Approximate values from a learned model for real and hypothetical materials.

We ran ML-r2SCAN+rVV10 on melt-quenched amorphous Si–B–O–N (31.4 at.% Si, 9.4 at.% B, 23.7 at.% O and 35.5 at.% N) (remark: a learned potential made the glass) and found that its per-atom formation energy is -1.66 eV atom⁻¹.
We ran ML-r2SCAN+rVV10 on melt-quenched amorphous In–Ge–W–O (29.6 at.% In, 3.7 at.% Ge, 3.7 at.% W and 63 at.% O) (remark: a learned potential made the glass) and found that its per-atom formation energy is -1.85 eV atom⁻¹.
When melt-quenched amorphous Al–Sc–O–N (39.9 at.% Al, 3.9 at.% Sc, 37.1 at.% O and 19.1 at.% N) is calculated with ML-r2SCAN+rVV10 (remark: a learned potential made the glass), the per-atom formation energy is -2.58 eV atom⁻¹.
When amorphous Co45B49Ta6 is calculated with ML-r²SCAN (remark: a learned potential made the glass), the per-atom formation energy is -0.10 eV atom⁻¹.
When amorphous Se69Ga21Sn10 oxide is calculated with ML-r2SCAN+rVV10 (remark: a learned potential made the glass), the per-atom formation energy is -1.33 eV atom⁻¹.
We ran ML-r2SCAN+rVV10 on amorphous Zr50Al20Hf20Sr10 oxynitride with 32% N (remark: a learned potential made the glass) and found that its per-atom formation energy is -2.89 eV atom⁻¹.
We ran ML-r2SCAN+rVV10 on amorphous Ti78Hf13La9 oxide (remark: a learned potential made the glass) and found that its per-atom formation energy is -3.43 eV atom⁻¹.
When melt-quenched amorphous B–Al–Si–Ti–O (16.5 at.% B, 8.6 at.% Al, 6.8 at.% Si, 5.6 at.% Ti and 62.5 at.% O) is calculated with ML-r2SCAN+rVV10 (remark: a learned potential made the glass), the per-atom formation energy is -2.86 eV atom⁻¹.
We ran ML-r2SCAN+rVV10 on melt-quenched amorphous Si–Al–O–N (24.2 at.% Si, 13 at.% Al, 52.1 at.% O and 10.7 at.% N) (remark: a learned potential made the glass) and found that its per-atom formation energy is -2.65 eV atom⁻¹.
We ran ML-r2SCAN+rVV10 on melt-quenched amorphous Al–Zr–Lu–O (21.2 at.% Al, 10.6 at.% Zr, 6.1 at.% Lu and 62.1 at.% O) (remark: a learned potential made the glass) and found that its per-atom formation energy is -3.45 eV atom⁻¹.
When melt-quenched amorphous Al–Si–Y–O–N (24.6 at.% Al, 15 at.% Si, 2.1 at.% Y, 34.4 at.% O and 23.9 at.% N) is calculated with ML-r2SCAN+rVV10 (remark: a learned potential made the glass), the per-atom formation energy is -2.33 eV atom⁻¹.
We ran ML-r2SCAN+rVV10 on melt-quenched amorphous HfBH (atomic ratio Hf:B:H = 26:38:36, density 2.630 g/cm³) (remark: a learned potential made the glass) and found that its per-atom formation energy is -0.22 eV atom⁻¹.
When melt-quenched amorphous BiGeTeSe (atomic ratio Bi:Ge:Te:Se = 34:7:9:50) is calculated with ML-r2SCAN+rVV10 (remark: a learned potential made the glass), the per-atom formation energy is -0.24 eV atom⁻¹.
We ran ML-r2SCAN+rVV10 on melt-quenched amorphous SnAsSe (atomic ratio Sn:As:Se = 24:32:44) (remark: a learned potential made the glass) and found that its per-atom formation energy is -0.13 eV atom⁻¹.
When melt-quenched amorphous BCN:H (65 at.% B, 10 at.% C, 9 at.% N and 16 at.% H, density 2.484 g/cm³) is calculated with ML-r2SCAN+rVV10 (remark: a learned potential made the glass), the per-atom formation energy is 0.05 eV atom⁻¹.
We ran ML-r2SCAN+rVV10 on melt-quenched amorphous Al–Ge–Si–O (24.3 at.% Al, 7.5 at.% Ge, 5.6 at.% Si and 62.6 at.% O) (remark: a learned potential made the glass) and found that its per-atom formation energy is -2.82 eV atom⁻¹.
When melt-quenched amorphous Si–Al–Ca–O (22 at.% Si, 9.2 at.% Al, 5.5 at.% Ca and 63.3 at.% O) is calculated with ML-r2SCAN+rVV10 (remark: a learned potential made the glass), the per-atom formation energy is -3.10 eV atom⁻¹.
We ran ML-r2SCAN+rVV10 on amorphous Ge24Si9Se36S31 (remark: a learned potential made the glass) and found that its per-atom formation energy is -0.31 eV atom⁻¹.
We ran ML-r2SCAN+rVV10 on melt-quenched amorphous Sn–Si–Ga–O (18.3 at.% Sn, 9 at.% Si, 7.3 at.% Ga and 65.5 at.% O) (remark: a learned potential made the glass) and found that its per-atom formation energy is -2.07 eV atom⁻¹.
We ran ML-r²SCAN on a-WTaY (atomic ratio W:Ta:Y = 52:39:9) (remark: a learned potential made the glass) and found that its per-atom formation energy is 0.35 eV atom⁻¹.
When melt-quenched amorphous Si–B–La–O (15.8 at.% Si, 12.9 at.% B, 8.1 at.% La and 63.2 at.% O) is calculated with ML-r2SCAN+rVV10 (remark: a learned potential made the glass), the per-atom formation energy is -3.03 eV atom⁻¹.
We ran ML-r2SCAN+rVV10 on amorphous Ta13S59Te28 (remark: a learned potential made the glass) and found that its per-atom formation energy is -0.24 eV atom⁻¹.
We ran ML-r2SCAN+rVV10 on melt-quenched amorphous Al–Zr–Nb–Ge–O (14.2 at.% Al, 10.1 at.% Zr, 6.2 at.% Nb, 4.2 at.% Ge and 65.3 at.% O) (remark: a learned potential made the glass) and found that its per-atom formation energy is -3.08 eV atom⁻¹.
When melt-quenched amorphous WSiCN (atomic ratio W:Si:C:N = 29:22:39:10, density 2.683 g/cm³) is calculated with ML-r2SCAN+rVV10 (remark: a learned potential made the glass), the per-atom formation energy is 0.19 eV atom⁻¹.
When a-FeTaHf (atomic ratio Fe:Ta:Hf = 58:31:11) is calculated with ML-r²SCAN (remark: a learned potential made the glass), the per-atom formation energy is 0.11 eV atom⁻¹.
When melt-quenched amorphous Hf–Al–Sc–O–N (28.2 at.% Hf, 6.8 at.% Al, 2.6 at.% Sc, 46.2 at.% O and 16.2 at.% N) is calculated with ML-r2SCAN+rVV10 (remark: a learned potential made the glass), the per-atom formation energy is -3.10 eV atom⁻¹.
We ran ML-r2SCAN+rVV10 on melt-quenched amorphous Y–Si–La–Hf–O (16.3 at.% Y, 8.5 at.% Si, 6.3 at.% La, 5.9 at.% Hf and 62.9 at.% O) (remark: a learned potential made the glass) and found that its per-atom formation energy is -3.65 eV atom⁻¹.
We ran ML-r2SCAN+rVV10 on melt-quenched amorphous Zn–Si–W–O (20.7 at.% Zn, 11.9 at.% Si, 5.7 at.% W and 61.7 at.% O) (remark: a learned potential made the glass) and found that its per-atom formation energy is -2.23 eV atom⁻¹.
When amorphous Mg29Si14Ga4Te53 is calculated with ML-r2SCAN+rVV10 (remark: a learned potential made the glass), the per-atom formation energy is -0.50 eV atom⁻¹.
We ran ML-r²SCAN on melt-quenched amorphous FeTaAlN (atomic ratio Fe:Ta:Al:N = 56:23:15:6) (remark: a learned potential made the glass) and found that its per-atom formation energy is -0.02 eV atom⁻¹.
When melt-quenched amorphous AgSbTe (atomic ratio Ag:Sb:Te = 10:24:66) is calculated with ML-r2SCAN+rVV10 (remark: a learned potential made the glass), the per-atom formation energy is 0.04 eV atom⁻¹.
We ran ML-r2SCAN+rVV10 on melt-quenched amorphous Al–Zr–O–N (24.1 at.% Al, 16.7 at.% Zr, 38.5 at.% O and 20.7 at.% N) (remark: a learned potential made the glass) and found that its per-atom formation energy is -2.67 eV atom⁻¹.